Estimates for ideal, clean interfaces

| crystal | theory | remark | result |
|---|---|---|---|
| RhTe(10-10) [P63/mmc]/NiB(010) [Cmcm] | surrogate r²SCAN+rVV10 | - | ideal work of separation (W_sep) 1.23 J m⁻² |
| GeTe(100) [Fm-3m]/Cu2CdGeSe4(001) [I-42m] | surrogate r²SCAN+rVV10 | - | ideal work of separation (W_sep) 0.53 J m⁻² |
| Tm2O2S(01-11) [P-3m1]/MgI2(0001) [P-3m1] | surrogate r²SCAN+rVV10 | - | ideal work of separation (W_sep) 0.23 J m⁻² |
| Cs2SnCl6(111) [Fm-3m]/Cs2PtCl6(111) [Fm-3m] | surrogate r²SCAN+rVV10 | - | ideal work of separation (W_sep) 0.34 J m⁻² |
| Rh(111) on a LiAlO2(100) substrate | surrogate r²SCAN+rVV10 | this method failed a lab check: a work of adhesion's change between two substrates | separation work 0.77 J m⁻² |
| P-3m1 TiSe2(0001) on Fm-3m Na2O(111) | surrogate r²SCAN+rVV10 | this method failed a lab check: work of separation | ideal work of separation (W_sep) 0.42 J m⁻² |
| Fm-3m YSe(100) on I4/mcm Ta2Si(101) | surrogate r²SCAN+rVV10 | - | ideal work of separation (W_sep) 2.04 J m⁻² |
| Co2Al9(001) [P21/c]/Ba2BiSbO6(01-12) [R-3] | surrogate r²SCAN+rVV10 | this method failed a lab check: work of separation | ideal work of separation (W_sep) 1.43 J m⁻² |